Estimated by a model fitted to DFT

formula	method	remark	work of separation [J/m²]
hexagonal Ti (0001) deposited on body-centered cubic Na (110)	surrogate r2SCAN+rVV10	-	1.34
Ce(111) on Ta-ended TaB2(0001) (aluminium diboride structure)	surrogate r2SCAN+rVV10	this method has passed no lab check, and failed one on pairs that react	3.64